| Compound | Functional | Remark | Result |
|---|---|---|---|
| Sb(0001) on Al2O3(01−12) (corundum structure) | ML-r2SCAN+rVV10 with HSE06 band edges | - | Ec − EF at the interface 4.69 eV |
| amorphous Sb63Ge19As18 | ML-r2SCAN+rVV10 | a learned potential made the glass | Young's modulus of elasticity 36.7 GPa |